crystal; space group; case; functional; remark; formation energy with Fermi level in mid gap [eV]
Cd₂BeTe₂Se; Cmc2₁, orthorhombic; fluorine-on-tellurium substitution (F_Te), under the most favorable growth conditions for the defect; ML-r2SCAN+rVV10 with HSE06 band edges; further charges may be stable; 1.92
ordered SiSe₀.₅S₁.₅; Cm, monoclinic; fluorine-on-selenium substitution (F_Se), under the most favorable growth conditions for the defect; ML-r2SCAN+rVV10 with HSE06 band edges; further charges may be stable; 1.84
GaAgS₂; I4̄2d, tetragonal; missing silver atom (V_Ag), under the most favorable growth conditions for the defect; ML-r2SCAN+rVV10 with HSE06 band edges; further charges may be stable; -0.01
Mg₆GeO₈; Fm3̄m, cubic; iron-on-germanium substitution (Fe_Ge), under the most favorable growth conditions for the defect; ML-r2SCAN with HSE06 band edges; further charges may be stable; 0.53
La2TiO5; P21/c; interstitial H, in the growth that favours it most; ML-r2SCAN with HSE06 band edges; further charges may be stable; 0.55
GaAg₂BSe₄; I4̄, tetragonal; hafnium-on-gallium substitution (Hf_Ga), under the most favorable growth conditions for the defect; ML-r2SCAN with HSE06 band edges; further charges may be stable; 1.50
ZnPbO₂; Pnnm, orthorhombic; antisite zinc on the oxygen sublattice (Zn_O), under the most favorable growth conditions for the defect; ML-r2SCAN with HSE06 band edges; further charges may be stable; 2.49
ScTb₅N₆; C2/m, monoclinic; aluminum-on-scandium substitution (Al_Sc), under the most favorable growth conditions for the defect; ML-r2SCAN with HSE06 band edges; further charges may be stable; 1.77